Estimates for ideal, clean interfaces

When PtSn2 (110) [Fm-3m]/ZnGeAs2 (110) [I-42d] is calculated with ML-predicted r2SCAN+rVV10 (remark: this method failed a lab check: work of separation), the interface separation energy is 0.9 J/m^2.
We ran ML-predicted r2SCAN+rVV10 on K(110) on V-ended SrVO3(001) (cubic perovskite structure) (remark: this method has passed no lab check, and failed one on pairs that react) and found that its work of interfacial separation per unit area is 1.2 J/m^2.
When Fd-3m LaMg2(100) on R-3m Ti8C5(01-12) is calculated with ML-predicted r2SCAN+rVV10, the interface separation energy is 2.2 J/m^2.
We ran ML-predicted r2SCAN+rVV10 on Au (110) [Fm-3m]/Co2FeAl (100) [Fm-3m] and found that its interface separation energy is 3.4 J/m^2.
When ZnIn2Se4 (001) [I-4]/RuS2 (100) [Pa-3] is calculated with ML-predicted r2SCAN+rVV10, the interface separation energy is 1.2 J/m^2.
When Pt2Si (101) [I4/mmm]/VB2 (10-11) [P6/mmm] is calculated with ML-predicted r2SCAN+rVV10, the interface separation energy is 2.4 J/m^2.
When K2SnCl6 (110) [Fm-3m]/CuInS2 (110) [I-42d] is calculated with ML-predicted r2SCAN+rVV10, the interface separation energy is 0.3 J/m^2.
We ran ML-predicted r2SCAN+rVV10 on Ga (111) [Cmce]/Hf2S (10-10) [P63/mmc] and found that its interface separation energy is 2.2 J/m^2.